# Learned estimates of DFT results

According to ML-r²SCAN, the interchange of one Fe atom and one Zn atom in Sr8Zn10Fe3Ni (#173) (charge: 0) has an energy to exchange two nearby atoms of 0.17 eV.
At the ML-r²SCAN level, the interchange of one Ti atom and one Zr atom in ZrTiO4 (#13) (charge: 0) shows an energy to exchange two nearby atoms of 1.33 eV.
At the ML-r²SCAN level, Sb and Cr on each other's sites in La2Cr4Sb3As6 (Cm) (charge: 0) shows an energy to exchange two nearby atoms of 2.28 eV.
According to ML-r2SCAN+U, the interchange of one Ti atom and one Cu atom in Cu5Cr2TiO8 (#12) (charge: 0) has an energy to exchange two nearby atoms of 2.39 eV.
According to ML-r²SCAN, the interchange of one Al atom and one W atom in W2Al3 (#164) (charge: 0) has an energy to exchange two nearby atoms of 1.23 eV.
At the ML-r²SCAN level, the interchange of one Pd atom and one Ba atom in Ba2PdBi2 (#12) (charge: 0) shows an energy to exchange two nearby atoms of 3.18 eV.
At the ML-r2SCAN+rVV10 level, the interchange of one As atom and one Ga atom in Ca4Ga5As (#156) (charge: 0) shows an energy to exchange two nearby atoms of 1.38 eV.
According to ML-r²SCAN, Fe and Ni on each other's sites in FeNi14Sb (P4/mmm) (charge: 0) has an energy to exchange two nearby atoms of -0.18 eV.